{"formula": "single-layer ZrNCl/AuAl₂(111) interface", "xc": "ML-r²SCAN+rVV10", "energy per unit area to separate the interface into unrelaxed slabs [J/m^2]": 0.36}
{"formula": "amorphous Si₀.₆₈Ga₀.₂₂Zr₀.₁O₁.₈₉", "xc": "ML-r2SCAN meta-GGA", "remark": "a learned potential made the glass", "static dielectric constant": 5.61}